Estimates from a network trained on simulations for possibly hypothetical materials (not calculations)

BaAu2Te4O16 (C2/m, no. 12); ML-r2SCAN; phonon contribution to the Helmholtz free energy (T = 200 K) 59.2 meV atom⁻¹
SnTi8Si15O48 (P1, no. 1); ML-r2SCAN; phonon contribution to the Helmholtz free energy (T = 200 K) 86.7 meV atom⁻¹
CuSr2F8 (Immm, no. 71); ML-r2SCAN; phonon contribution to the Helmholtz free energy (T = 200 K) 30.2 meV atom⁻¹
NbLiO3 (Pnna, no. 52); ML-r2SCAN; phonon contribution to the Helmholtz free energy (T = 200 K) 61.2 meV atom⁻¹
GeCrF6 (P-1, no. 2); ML-r2SCAN+U; phonon contribution to the Helmholtz free energy (T = 200 K) 45.5 meV atom⁻¹
F2CrO6 (P-1, no. 2); ML-r2SCAN+rVV10; phonon contribution to the Helmholtz free energy (T = 200 K) 64.9 meV atom⁻¹
Ir2MgF9 (P321, no. 150); ML-r2SCAN+U; phonon contribution to the Helmholtz free energy (T = 200 K) 42.1 meV atom⁻¹
TiBa4As4 (P-1, no. 2); ML-r2SCAN+rVV10; phonon contribution to the Helmholtz free energy (T = 200 K) -14.9 meV atom⁻¹
Ti2HfPbO8 (C2/c, no. 15); ML-r2SCAN; phonon contribution to the Helmholtz free energy (T = 200 K) 57.3 meV atom⁻¹
PbO (Pnma); ML-r2SCAN+rVV10; phonon contribution to the Helmholtz free energy (T = 200 K) 10.4 meV atom⁻¹
BaI3 (Pmmn, no. 59); ML-r2SCAN; phonon contribution to the Helmholtz free energy (T = 200 K) -40.4 meV atom⁻¹
Sr3AsP (P21/c, no. 14); ML-r2SCAN; phonon contribution to the Helmholtz free energy (T = 200 K) -6.9 meV atom⁻¹
PtP2S6 (C2); ML-r2SCAN+rVV10; phonon contribution to the Helmholtz free energy (T = 200 K) 37.9 meV atom⁻¹
Ga2Bi2RaO7 (C2, no. 5); ML-r2SCAN; phonon contribution to the Helmholtz free energy (T = 200 K) 35.4 meV atom⁻¹
Rh6Rb6O17F11 (P-42m, no. 111); ML-r2SCAN; phonon contribution to the Helmholtz free energy (T = 200 K) 37.9 meV atom⁻¹
RuMnBa2O6 (C2/m, no. 12); ML-r2SCAN+U; phonon contribution to the Helmholtz free energy (T = 200 K) 41.5 meV atom⁻¹